# Values estimated by a neural network for real and hypothetical materials (not calculations)

Nb3Al4SbO16 (P-1) by ML-PBEsol+U -> frequency of the most intense IR-active phonon 513 cm-1
trigonal CrIrLaO$_{6}$ (P$\bar{3}$1c) by ML-r2SCAN+U and HSE06 -> frequency of the most intense IR-active phonon 500 cm-1
trigonal CaSe$_{3}$Sr$_{2}$ (P$\bar{3}$m1) by ML-r2SCAN+rVV10 and r2SCAN -> frequency of the most intense IR-active phonon 166 cm-1
NaAuF4 (I4/mcm) by ML-DFT (r2SCAN) -> frequency of the most intense IR-active phonon 585 cm-1
tetragonal GeS$_{4}$Si (I$\bar{4}$) by ML-DFT (r2SCAN) -> frequency of the most intense IR-active phonon 502 cm-1
orthorhombic AsMgNSrZn (Cmc2$_{1}$) by ML-DFT (r2SCAN) -> frequency of the most intense IR-active phonon 437 cm-1
tetragonal N$_{2}$Na$_{8}$Te (I4$_{1}$md) by ML-DFT (r2SCAN) -> frequency of the most intense IR-active phonon 347 cm-1
monoclinic Bi$_{4}$CuInTe$_{8}$ (C2) by ML-DFT (r2SCAN) -> frequency of the most intense IR-active phonon 70 cm-1
rhombohedral CrLa$_{3}$O$_{6}$ (R$\bar{3}$) by ML-r2SCAN+U and HSE06 -> frequency of the most intense IR-active phonon 311 cm-1
orthorhombic Fr$_{4}$PdPtS$_{4}$ (Cmm2) by ML-r2SCAN+rVV10 and HSE06 -> frequency of the most intense IR-active phonon 354 cm-1
LiBaLuS3 (Pc) by ML-DFT (r2SCAN) -> frequency of the most intense IR-active phonon 222 cm-1
H38C35S5N2 (P-1) by ML-r2SCAN+rVV10 and r2SCAN -> frequency of the most intense IR-active phonon 1866 cm-1
Cs3PO4 (Pnma) by ML-DFT (r2SCAN) -> frequency of the most intense IR-active phonon 991 cm-1
tetragonal Ba$_{2}$CoO$_{7}$Si$_{2}$ (P$\bar{4}$2$_{1}$m) by ML-r2SCAN+U and HSE06 -> frequency of the most intense IR-active phonon 880 cm-1
YPSe4 (P-1) by ML-r2SCAN+rVV10 and r2SCAN -> frequency of the most intense IR-active phonon 413 cm-1
NaSrBO3 (C2/m) by ML-DFT (r2SCAN) -> frequency of the most intense IR-active phonon 1233 cm-1
orthorhombic Fe$_{3}$Li$_{5}$O$_{10}$Sb$_{2}$ (Pbam) by ML-r2SCAN+U and HSE06 -> frequency of the most intense IR-active phonon 381 cm-1
tetragonal CaGeMg$_{3}$N$_{4}$ (I4$_{1}$/a) by ML-DFT (r2SCAN) -> frequency of the most intense IR-active phonon 569 cm-1
Ba2Bi2Se5 (P-3m1) by ML-r2SCAN+rVV10 and r2SCAN -> frequency of the most intense IR-active phonon 87 cm-1
orthorhombic CdMgO$_{4}$Pt (Imma) by ML-r2SCAN+U and HSE06 -> frequency of the most intense IR-active phonon 512 cm-1
monoclinic O$_{8}$Pd$_{2}$Ru$_{3}$ (C2/m) by ML-PBEsol+U -> frequency of the most intense IR-active phonon 554 cm-1
triclinic C$_{18}$H$_{26}$Cl$_{2}$N$_{2}$ (P$\bar{1}$) by ML-r2SCAN+rVV10 and r2SCAN -> frequency of the most intense IR-active phonon 2533 cm-1
La4MgMo2O12 (R-3) by ML-r2SCAN+U and HSE06 -> frequency of the most intense IR-active phonon 342 cm-1
triclinic RbLiSeO$_{3}$·2H$_{2}$O (P1) by ML-DFT (r2SCAN) -> frequency of the most intense IR-active phonon 3470 cm-1